Estimated by a model fitted to DFT

| Formula | Space group | System | Functional | Remark | Result |
|---|---|---|---|---|---|
| monoclinic ZrO2 | - | Cl substituting for O neighboring In substituting for Zr | surrogate HSE | - | binding energy Eb ((Cl_O–In_Zr)^{4+} formed from Cl_O^{3+} + In_Zr^{+}, positive if bound) 1.16 eV |
| C | No. 227 | substitutional Ti neighboring a C interstitial | estimated HSE | shallow levels aren't counted | (2+/+) thermodynamic transition level above the valence band edge 1.1 eV |
| monoclinic HfO2 | P21/c | Nb on Hf's site next to Ti on Hf's site | ML-estimated HSE | - | binding energy Eb ((Nb_Hf–Ti_Hf)^{0} formed from Nb_Hf^{+} + Ti_Hf^{-}, positive if bound) 0.34 eV |
| wurtzite AlN | No. 186 | Sr substituting for Al neighboring Y substituting for Al | estimated HSE | - | binding energy Eb ((Sr_Al–Y_Al)^{2+} formed from Sr_Al^{2+} + Y_Al^{0}, positive if bound) 0.01 eV |
| cubic Sc2O3 | - | Ca substituting for Sc neighboring In substituting for Sc | ML-estimated HSE | shallow levels aren't counted | (0/-) thermodynamic transition level above the valence band edge 0.7 eV |
| zinc-blende GaAs | No. 216 | Se substituting for As neighboring Co at an interstitial site | surrogate HSE | - | binding energy Eb ((Se_As–Co_i)^{0} formed from Se_As^{+} + Co_i^{+} + 2 e⁻, positive if bound) -0.11 eV |
| rhombohedral perovskite LaAlO3 | - | Ba substituting for Al neighboring Mg substituting for La | estimated HSE | shallow levels aren't counted | (-/2-) thermodynamic transition level above the valence band edge 1.76 eV |
| CuAu-I ordered InGaAs2 | P-4m2 | C on Ga's site next to Ta on In's site, an ordered alloy | ML-estimated HSE | - | binding energy Eb ((C_Ga–Ta_In)^{2+} formed from C_Ga^{+} + Ta_In^{+}, positive if bound) -0.14 eV |